Estimated by a model fitted to DFT

We ran ML-estimated r2SCAN+rVV10 on a rhombohedral Ni3S2 (10-11)/cubic BaO (100) stack (remark: this method failed a lab check: work of separation) and found that its work of separation per unit area is 1.2 J/m2.
When an orthorhombic Bi2SiO5 (100)/monoclinic YTaO4 (001) stack is calculated with ML-estimated r2SCAN+rVV10, the work of separation per unit area is 2.1 J/m2.
When Ni (111) deposited on Fe2P-type Pd2Si (11−21) is calculated with ML-estimated r2SCAN+rVV10 (remark: this method has passed no lab check, and failed one on pairs that react), the interface separation energy is 3.6 J/m2.
When Rh(001) on TiSi2(001) (C49 structure) is calculated with ML-estimated r2SCAN+rVV10 (remark: this method has passed no lab check, and failed one on pairs that react), the interface separation energy is 5.2 J/m2.
When Pm-3m MgPd(100) on Immm Nb3B4(001) is calculated with ML-estimated r2SCAN+rVV10, the work of separation per unit area is 4.7 J/m2.
When a cubic V3Sb (100)/cubic ZnS (100) stack is calculated with ML-estimated r2SCAN+rVV10 (remark: this method failed a lab check: work of separation), the work of separation per unit area is 2.4 J/m2.
When a hexagonal Hf (10-10)/tetragonal YSi2 (001) stack is calculated with ML-estimated r2SCAN+rVV10, the work of separation per unit area is 3.3 J/m2.
When a tetragonal TaTe4 (100)/NiAs-type RhTe (10-10) stack is calculated with ML-estimated r2SCAN+rVV10, the work of separation per unit area is 0.3 J/m2.
We ran ML-estimated r2SCAN+rVV10 on R-3m Bi(01-12) on P3221 SiO2(01-11) (remark: this method failed a lab check: work of separation) and found that its work of separation per unit area is 0.6 J/m2.
When a cubic ScAl3 (100)/tetragonal BaSrTi2O6 (110) [perovskite (100)] stack is calculated with ML-estimated r2SCAN+rVV10 (remark: this method failed a lab check: work of separation), the work of separation per unit area is 2.3 J/m2.
We ran ML-estimated r2SCAN+rVV10 on Pm-3m FeNi3(110) on P63/m Ti3Se4(10-10) and found that its work of separation per unit area is 2.6 J/m2.
When an orthorhombic ScGe (111)/hexagonal Ta2GaC (0001) stack is calculated with ML-estimated r2SCAN+rVV10, the work of separation per unit area is 3.7 J/m2.
When a body-centered cubic Na (100)/rhombohedral ZrCl2 (0001) stack is calculated with ML-estimated r2SCAN+rVV10 (remark: this method failed a lab check: work of separation), the work of separation per unit area is 0.2 J/m2.
We ran ML-estimated r2SCAN+rVV10 on a face-centered cubic Rh (110)/body-centered cubic K (110) stack and found that its work of separation per unit area is 1.4 J/m2.
When P21/m Pt6Si5(001) on I41/amd ThSiO4(110) is calculated with ML-estimated r2SCAN+rVV10 (remark: this method failed a lab check: work of separation), the work of separation per unit area is 1.3 J/m2.
We ran ML-estimated r2SCAN+rVV10 on a tetragonal Zr3Te (100)/trigonal Ta2C (0001) stack and found that its work of separation per unit area is 3.3 J/m2.
When CuAu (101) deposited on N-terminated ε-Fe2N-type Ta2N (11−21) is calculated with ML-estimated r2SCAN+rVV10 (remark: this method has passed no lab check, and failed one on pairs that react), the interface separation energy is 2 J/m2.
When a cubic Sc3InN (100)/body-centered cubic Ta (100) stack is calculated with ML-estimated r2SCAN+rVV10, the work of separation per unit area is 2.9 J/m2.
We ran ML-estimated r2SCAN+rVV10 on a tetragonal CuAl2 (110)/tetragonal NiF2 (101) stack (remark: this method failed a lab check: work of separation) and found that its work of separation per unit area is 1 J/m2.
When a hexagonal Zn (10-10)/cubic RbCl (110) stack is calculated with ML-estimated r2SCAN+rVV10 (remark: this method failed a lab check: work of separation), the work of separation per unit area is 0.3 J/m2.
We ran ML-estimated r2SCAN+rVV10 on an orthorhombic KO (110)/orthorhombic InS (100) stack and found that its work of separation per unit area is 0.6 J/m2.
When a Chevrel-phase Mo3Te4 (01-12)/cubic YZn (110) stack is calculated with ML-estimated r2SCAN+rVV10, the work of separation per unit area is 1.6 J/m2.
When a cubic NdB6 (111)/hexagonal InGaO3 (0001) stack is calculated with ML-estimated r2SCAN+rVV10 (remark: this method failed a lab check: work of separation), the work of separation per unit area is 1.5 J/m2.
When R-3m RbDyO2(0001) on Fm-3m AgBr(100) is calculated with ML-estimated r2SCAN+rVV10, the work of separation per unit area is 0.4 J/m2.
We ran ML-estimated r2SCAN+rVV10 on a hexagonal TaB2 (10-11)/C-type Lu2Si2O7 (010) stack (remark: this method failed a lab check: work of separation) and found that its work of separation per unit area is 0.8 J/m2.
We ran ML-estimated r2SCAN+rVV10 on a cubic TiRu (110)/rhombohedral RbHoSe2 (10-14) stack (remark: this method failed a lab check: work of separation) and found that its work of separation per unit area is 1.4 J/m2.
We ran ML-estimated r2SCAN+rVV10 on Fm-3m Pt(111) on Pnma BeAl2O4(100) (remark: this method failed a lab check: work of separation) and found that its work of separation per unit area is 1.6 J/m2.
When a CuAu-type NbIr (100)/tetragonal ZnCN2 (110) stack is calculated with ML-estimated r2SCAN+rVV10 (remark: this method failed a lab check: work of separation), the work of separation per unit area is 1.6 J/m2.
We ran ML-estimated r2SCAN+rVV10 on a hexagonal Zn (10-10)/orthorhombic BaBr2 (101) stack (remark: this method failed a lab check: work of separation) and found that its work of separation per unit area is 0.3 J/m2.
We ran ML-estimated r2SCAN+rVV10 on a TiSi2 (111) [Fddd]/hexagonal Hf3Al3C5 (0001) stack and found that its work of separation per unit area is 2.4 J/m2.
We ran ML-estimated r2SCAN+rVV10 on a rhombohedral PdCoO2 (0001)/cubic BaO (100) stack (remark: this method failed a lab check: work of separation) and found that its work of separation per unit area is 1.7 J/m2.
When a HfO2 (001) [Pbca]/cubic YN (100) stack is calculated with ML-estimated r2SCAN+rVV10, the work of separation per unit area is 1.9 J/m2.